Machine-learning estimates, not calculations

{"compound": "α-quartz silica", "space_group": "P3₂21, trigonal", "system": "Al_Si-Ga_O complex", "method": "estimated HSE06", "binding energy (positive if they attract) (Al_Si(-1) + Ga_O(-1) → Al_Si–Ga_O(-2)) [eV]": -1.5}
{"compound": "indium phosphide (InP)", "system": "F_P-Va_In complex", "method": "ML-estimated HSE06", "binding energy (positive if they attract) (Fermi level at the conduction band's bottom) [eV]": 2.16}
{"compound": "aluminum nitride (AlN)", "system": "B_Al-Mnᵢ complex", "method": "ML-HSE06", "binding energy (positive if they attract) (B_Al(0) + Mn_i(+1) → B_Al–Mn_i(+1)) [eV]": 1.35}
{"compound": "bixbyite yttrium oxide", "system": "C_Y-Clᵢ complex", "method": "ML-predicted HSE06", "binding energy (positive if they attract) (C_Y(-1) + Cl_i(-1) → C_Y–Cl_i(-2)) [eV]": 1.18}
{"compound": "CuAu-type In₀.₅Ga₀.₅As", "system": "Ge_In-Ge_In complex, ordered alloy", "method": "ML-predicted HSE06", "binding energy (positive if they attract) (between neutral defects) [eV]": -0.34}
{"compound": "gallium arsenide (GaAs)", "system": "Re_Ga-Sc_Ga complex", "method": "ML-predicted HSE06", "binding energy (positive if they attract) (Re_Ga(+2) + Sc_Ga(0) → Re_Ga–Sc_Ga(+2)) [eV]": 0.04}
{"compound": "monoclinic hafnium oxide", "system": "La_Hf-Te_O complex", "method": "estimated HSE06", "binding energy (positive if they attract) (Fermi level at the conduction band's bottom) [eV]": 0.45}
{"compound": "ordered Hf₀.₅Zr₀.₅O₂", "space_group": "Pc, monoclinic", "system": "Lu_Hf-Mg_Zr complex, ordered alloy", "method": "ML-estimated HSE06", "binding energy (positive if they attract) (Fermi level at the conduction band's bottom) [eV]": -0.26}
{"compound": "monoclinic zirconia", "space_group": "P2₁/c, monoclinic", "system": "Liᵢ-Liᵢ complex", "method": "ML-HSE06", "binding energy (positive if they attract) (Li_i(0) + Li_i(0) → Li_i–Li_i(0)) [eV]": 0.56}
{"compound": "beta-silicon nitride", "system": "Ti_Si-Cᵢ complex", "method": "ML-HSE06", "binding energy (positive if they attract) (between neutral defects) [eV]": 0.83}
{"compound": "magnesium oxide (MgO)", "system": "N_O-Y_Mg complex", "method": "ML-estimated HSE06", "binding energy (positive if they attract) (N_O(0) + Y_Mg(+1) → N_O–Y_Mg(+1)) [eV]": 0.08}
{"compound": "3C-silicon carbide", "system": "Al_Si-Fe_C complex", "method": "estimated HSE06", "binding energy (positive if they attract) (Fermi level at mid-gap) [eV]": 1.14}
{"compound": "boron nitride (BN)", "space_group": "F-43m, cubic", "system": "Br_N-Ta_B complex", "method": "estimated HSE06", "binding energy (positive if they attract) (Fermi level at the valence band's top) [eV]": -2.29}
{"compound": "α-alumina", "system": "Ge_Al-S_O complex", "method": "ML-estimated HSE06", "binding energy (positive if they attract) (between neutral defects) [eV]": 0.73}
{"compound": "germanium (Ge)", "system": "S_Ge-Te_Ge complex", "method": "ML-HSE06", "binding energy (positive if they attract) (S_Ge(0) + Te_Ge(+2) → S_Ge–Te_Ge(+2)) [eV]": 1.47}
{"compound": "beta-Ga2O3", "space_group": "C2/m", "system": "In on Ga's site next to Zn on Ga's site", "method": "surrogate HSE06", "binding energy (positive if they attract) (In_Ga(0) + Zn_Ga(-1) → In_Ga–Zn_Ga(-1)) [eV]": 0.02}
{"compound": "diamond (carbon)", "system": "Au_C-Oᵢ complex", "method": "ML-estimated HSE06", "binding energy (positive if they attract) (Au_C(+1) + O_i(0) → Au_C–O_i(+1)) [eV]": 2.73}
{"compound": "gallium nitride (GaN)", "system": "S_N-Fᵢ complex", "method": "ML-predicted HSE06", "binding energy (positive if they attract) (S_N(+1) + F_i(-1) → S_N–F_i(0)) [eV]": 0.67}
{"compound": "zinc telluride (ZnTe)", "system": "C_Zn-Va_Te complex", "method": "surrogate HSE06", "binding energy (positive if they attract) (Fermi level at mid-gap) [eV]": 1.04}
{"compound": "alpha-quartz germanium dioxide", "system": "Zr_Ge-Va_Ge complex", "method": "ML-estimated HSE06", "binding energy (positive if they attract) (Fermi level at the host's own trapped hole's level) [eV]": 2.62}
{"compound": "zinc-blende ZnSe", "space_group": "F-43m", "system": "interstitial Cr next to interstitial Fe", "method": "surrogate HSE06", "binding energy (positive if they attract) (Cr_i(+1) + Fe_i(0) → Cr_i–Fe_i(+1)) [eV]": 0.48}
{"compound": "bixbyite In2O3", "space_group": "Ia-3", "system": "Mg on In's site next to interstitial O", "method": "surrogate HSE06", "binding energy (positive if they attract) (Mg_In(0) + O_i(+1) → Mg_In–O_i(+1)) [eV]": 1.58}
{"compound": "zinc oxide ZnO", "system": "complex formed by K at the Zn position and Mg at the Zn position", "method": "ML-estimated HSE06", "binding energy (positive if they attract) (Fermi level at mid-gap) [eV]": 0.02}
{"compound": "cuprite (cuprous oxide)", "system": "La_Cu-Si_Cu complex", "method": "ML-HSE06", "binding energy (positive if they attract) (Fermi level at mid-gap) [eV]": 0.09}
{"compound": "silicon (Si)", "system": "Bi_Si-O_Si complex", "method": "ML-estimated HSE06", "binding energy (positive if they attract) (Fermi level at the conduction band's bottom) [eV]": 1.92}
{"compound": "rutile SnO2", "space_group": "P42/mnm", "system": "vacancy of O next to interstitial Fe", "method": "ML-predicted HSE06", "binding energy (positive if they attract) (v_O(0) + Fe_i(0) → v_O–Fe_i(0)) [eV]": 0.85}
{"compound": "anatase (titanium dioxide)", "system": "Fᵢ-Nᵢ complex", "method": "estimated HSE06", "binding energy (positive if they attract) (between neutral defects) [eV]": 1.65}
{"compound": "hexagonal La2O3", "space_group": "P-3m1", "system": "Nb on La's site next to P on La's site", "method": "estimated HSE06", "binding energy (positive if they attract) (Nb_La(-1) + P_La(-3) → Nb_La–P_La(-4)) [eV]": 0.73}
{"compound": "zinc-blende SiGe", "space_group": "F-43m", "system": "F on Ge's site next to Sb on Si's site, an ordered alloy", "method": "estimated HSE06", "binding energy (positive if they attract) (F_Ge(-1) + Sb_Si(+1) → F_Ge–Sb_Si(0)) [eV]": 1.65}